# Surrogate-model predictions for possibly hypothetical materials (not first-principles results)

[ML-r²SCAN+rVV10 with HSE06 band edges] orthorhombic Cu2CdGeS4(010) with a tetragonal W2B(101) overlayer (remark: this method failed a lab check): electron injection barrier = 0.80 eV
[ML-r²SCAN+rVV10 with HSE06 band edges] cubic HfO2(111) with a fcc Pd(100) overlayer (remark: this method failed a lab check): electron injection barrier = 2.53 eV
[ML-r²SCAN+rVV10 with HSE06 band edges] cubic AgBr(100) with an α-Al(110) overlayer (remark: this method failed a lab check): electron injection barrier = 0.71 eV
[ML-r²SCAN+rVV10 with HSE06 band edges] Fm-3m TiC(100) on P-3m1 SrZn2As2(10-11), fit 3 (remark: this method failed a lab check): electron injection barrier = 1.02 eV
[ML-r²SCAN+rVV10 with HSE06 band edges] cubic SrO(100) with a TaN(10-10) [P-62m] overlayer (remark: this method failed a lab check): electron injection barrier = 0.75 eV
[ML-r²SCAN+rVV10 with HSE06 band edges] hexagonal WS2(0001) with a tetragonal TaMoN(001) overlayer (remark: this method failed a lab check): electron injection barrier = 0.31 eV
[ML-r²SCAN+rVV10 with HSE06 band edges] cubic C(110) with a kagome CoSn(10-10) overlayer (remark: this method failed a lab check): electron injection barrier = 4.27 eV
[ML-r²SCAN+rVV10 with HSE06 band edges] hexagonal MoSe2(0001) with a rhombohedral Bi(0001) overlayer (remark: this method failed a lab check): electron injection barrier = 0.36 eV